README: all listed values are machine-learned estimates of what the stated method would give and should not be cited as calculations or measurements. Some random noise has been added.

When the copper–gold complex (Cu(i)–Au(Si)) in silicon-I is treated with estimated HSE, the binding energy (positive if they attract) (between neutral defects) is 1.60 eV.
For substitutional oxygen on the silicon site next to the vanadium interstitial in zinc-blende SiGe (an ordered alloy), estimated HSE gives the binding energy (neutral defects, positive means attraction) as 2.6 eV.
When the Os (0001)/rutile-structured TiO₂ (100) stack with 5.9 H atoms per square nanometre between the layers (remark: not checked against measurements) is treated with estimated r²SCAN, the separation energy per unit area (after relaxation, impurity kept on the side that minimizes the energy) is 0.8 J m⁻².
The table lists the estimated r²SCAN relaxed work of adhesion for Ru (0001) deposited over a sheet density of 1.2e15 C atoms per cm² on Zr-terminated CaZrO₃ (010) (remark: not checked against measurements) as 1.3 J m⁻².
Here the segregation energy (best interface site versus semiconductor bulk, negative values favour pile-up) for the Pd interstitial at the plane of contact between CaGe and SiGe (100) (remark: an idealized interface) is given by estimated r²SCAN as -1.30 eV.
What does estimated HSE give for the binding energy (positive if they attract) (between neutral defects) of the Cl_O–Nb_i complex in cubic Sc2O3 (Ia-3)? -0.69 eV.
In the case of a single Pt interstitial at the interface between Er₅Si₃ and Si (111) (remark: an idealized interface), the segregation energy (final minus initial energy as the dopant leaves the semiconductor interior for the best interface site) from estimated r²SCAN is -3.80 eV.
The predicted complex binding energy (energy cost of separating the pair) for neutral defects for a tantalum–vacancy defect pair (Ta_i–V_O) in hexagonal lanthanum(III) oxide, using estimated HSE, is about 0.90 eV.
Method: estimated HSE; property: binding energy (positive if they attract) (between neutral defects); structure: Li on Ge's site next to O on Si's site in zinc-blende SiGe (F-43m, an ordered alloy); value: 2.8 eV.
Using estimated r2SCAN+rVV10, we find that the relaxed work of separation (impurity left on the energetically preferred surface) for the interface between Al (111) and MgF₂ (110) containing 2.5 atoms/nm² of H (remark: this method failed a lab check: a work of adhesion's change between two substrates) is 0.49 J m⁻².
Property: solute segregation energy (energy with the dopant at its preferred interface site less that with it in the semiconductor); system: interstitial Ag at the Hf₅Ge₃/Si (111) interface (remark: an idealized interface); estimated r²SCAN value: -2.4 eV.
The table lists the estimated HSE binding energy (positive if they attract) (between neutral defects) for the complex formed by interstitial S and Ge-site Br in zinc-blende SiGe (F-43m, chemically ordered alloy) as 2.9 eV.
For the complex formed by substitutional strontium and a hydrogen interstitial in Si-I, we find the estimated HSE binding energy (positive if they attract) (between neutral defects) to be about 2.4 eV.
For the Fe_i defect at the Si (110) face beneath a layer of V₃Si (A15) (remark: an idealized interface), the segregation energy (best interface site versus semiconductor bulk, negative values favour pile-up) expected from estimated r²SCAN is -2.47 eV.
The binding energy (neutral pair from neutral constituents, > 0 is attractive) for interstitial C next to interstitial Na in HfO2 (Pca21), according to estimated HSE, is 3.5 eV.
